Machine-learning estimates, not calculations

Compound; Symmetry; System; Method; Migration barrier [eV]
hcp Ti; P63/mmc, No. 194; vacancy-mediated O diffusion on the Ti sublattice; ML-estimated r2SCAN; 1.23
β-Ga2O3; C2/m, No. 12; C diffusing interstitially, doubly positive; ML-HSE06; 1.34
rock-salt TiC; Fm-3m, No. 225; vacancy-mediated Na diffusion on the C sublattice; surrogate r2SCAN; 4.89
Si; -; vacancy-mediated Na diffusion on the Si sublattice, singly positive; surrogate HSE06; 2.03